Properties predicted by machine learning

ML-DFT (r2SCAN) run on Sm2NiGe4O12 (space group P-1, #2), T/K = 300 finished: phonon thermal diffusivity Dph = 1.58 mm²/s